{"formula": "La₃Cu₆Ni₄Ge₃C(001)", "sg": "P2/m", "xc": "ML-RPBE", "Ead of N using RPBE [eV]": -0.4}
{"formula": "Hg4TeS3", "sg": "Pmm2", "case": "(010) surface", "xc": "an ML model of the study of adsorption in HSE06 (starting from r2SCAN+rVV10's structures)", "energy of adsorption of CO from the Heyd–Scuseria–Ernzerhof (HSE06) functional [eV]": 0.0}
{"formula": "LaCu₄Ag₈(101)", "sg": "I4/mmm", "xc": "ML-RPBE", "Ead of N using RPBE [eV]": 0.3}
{"formula": "Sr₂Ge₂Si(100)", "sg": "P4₁2₁2", "xc": "an ML model of the study of adsorption in HSE06 (starting from r2SCAN's structures)", "Ead of N using HSE06 [eV]": -0.3}
{"formula": "TiV₃Ru₄(110)", "sg": "Pmmm", "xc": "an ML model of the study of adsorption in HSE06+D4 (starting from r2SCAN's structures)", "oxygen adsorption energy E_ads at the HSE06-D4 level [eV]": -2.3}
{"formula": "Ba₂NdSbS₆(111)", "sg": "C2/m", "xc": "an ML model of the study of adsorption in HSE06 (starting from r2SCAN's structures)", "energy of adsorption of OH from the Heyd–Scuseria–Ernzerhof (HSE06) functional [eV]": 0.5}
{"formula": "Re2As", "sg": "P63/mmc", "case": "(10-12) surface", "xc": "ML-RPBE", "Ead of O using RPBE [eV]": -0.6}
{"formula": "Li₃La₃Y₄W₁₀S₂₄O₁₈(0001)", "sg": "R3", "xc": "an ML model of the study of adsorption in HSE06 (starting from r2SCAN+rVV10's structures)", "Ead of O using HSE06 [eV]": 2.5}
{"formula": "W2Ir3Ga", "sg": "P4/mmm", "case": "(111) surface", "xc": "ML-r2SCAN meta-GGA", "r2SCAN Ead(NH₃) [eV]": -1.2}
{"formula": "Be4Si4SbAs7", "sg": "P1", "case": "(100) surface", "xc": "an ML model of the study of adsorption in HSE06+D4 (starting from r2SCAN's structures)", "hydrogen adsorption energy E_ads at the HSE06-D4 level [eV]": -0.5}
{"formula": "Ni₆ZrSi₃As(202̄1)", "sg": "P6̄m2", "xc": "ML-RPBE", "Ead of N using RPBE [eV]": -0.6}
{"formula": "TiMoSi₄(012)", "sg": "F222", "xc": "ML-RPBE", "Ead of O using RPBE [eV]": -1.3}
{"formula": "Mg2Ir5SnB2", "sg": "P4/mbm", "case": "(110) surface", "xc": "ML-r2SCAN meta-GGA", "r2SCAN Ead(NH₃) [eV]": -1.0}
{"formula": "ScHf₃Pd₄Ge₄(110)", "sg": "P4̄3m", "xc": "ML-RPBE", "Ead of C using RPBE [eV]": 1.9}
{"formula": "Ba₂Sn₃Ge₂(100)", "sg": "C2/m", "xc": "ML-RPBE", "Ead of O using RPBE [eV]": -0.6}
{"formula": "Mn₅Ga₂Ge(110)", "sg": "I4/mmm", "xc": "an ML model of the study of adsorption in HSE06 (starting from r2SCAN's structures)", "Ead of O using HSE06 [eV]": -0.5}
{"formula": "Zr₃AlIr(010)", "sg": "Cmcm", "xc": "ML-RPBE", "Ead of H using RPBE [eV]": -0.7}
{"formula": "Si₁₁Ir₅O₃₂(001)", "sg": "Pmm2", "xc": "ML-RPBE", "Ead of O using RPBE [eV]": 3.3}
{"formula": "YCo₃Al₄(112)", "sg": "P4/mmm", "xc": "an ML model of the study of adsorption in HSE06 (starting from r2SCAN's structures)", "Ead of S using HSE06 [eV]": -2.5}
{"formula": "V₂Ag₂C(101̄2)", "sg": "P3̄m1", "xc": "an ML model of the study of adsorption in HSE06 (starting from r2SCAN's structures)", "Ead of O using HSE06 [eV]": -1.6}
{"formula": "Ge₃Se₄(112̄)", "sg": "C2/m", "xc": "an ML model of the study of adsorption in HSE06 (starting from r2SCAN's structures)", "energy of adsorption of CH₃ from the Heyd–Scuseria–Ernzerhof (HSE06) functional [eV]": 0.8}
{"formula": "Ti₆FeCo₅(130)", "sg": "Cmmm", "xc": "ML-RPBE", "Ead of H using RPBE [eV]": -0.7}
{"formula": "RbCoPuS₃(150)", "sg": "Cmcm", "xc": "ML-RPBE", "Ead of O using RPBE [eV]": 0.6}
{"formula": "FePd₂Mg(103)", "sg": "P4/mmm", "xc": "ML-RPBE", "Ead of H using RPBE [eV]": -0.4}